Machine-learning estimates for known or invented materials:

ML-r2SCAN run on SrZnAsH in Fm-3m finished: valence-band hole effective mass = 0.41 m0
ML-r2SCAN+rVV10 run on Fm-3m TbAs(100)/P21/c HfO2(11-1) (remark: this method failed a lab check) finished: work per unit area to separate the interface into two free surfaces = 1.04 J m⁻²